Surrogate-model predictions

Within ML-r2SCAN, interstitial W diffusion in GeO2 in P42/mnm (rutile, charge +2) is found to have a long-range migration barrier of 2.12 eV.

Within estimated r2SCAN, the +3 state of Fe in interstitial configuration in rutile SnO2 is found to have a kinetic barrier to long-range diffusion of 0.54 eV.

Ti_B bound to a nearest-neighbour B vacancy [0] in BAs (zinc-blende) was studied in surrogate r2SCAN, where its hopping barrier for long-range diffusion equals 3.87 eV.

Within ML-predicted r2SCAN, the +2 state of C_i in Y3Al5O12 (garnet) is found to have a migration energy of 1.25 eV.

The +2 state of interstitial Pd atoms in polar orthorhombic HfO2 was studied in ML-predicted r2SCAN, where its migration energy equals 2.23 eV.

Within ML-predicted HSE06, W(Si) diffusing via V(Si) in the +3 charge state in SiC in P63mc (4H) is found to have a rate-limiting migration barrier of 5.32 eV.

Within ML-r2SCAN, Li_Co + V_Co complex in Co in P63/mmc (hcp) is found to have an activation energy for migration of 0.86 eV.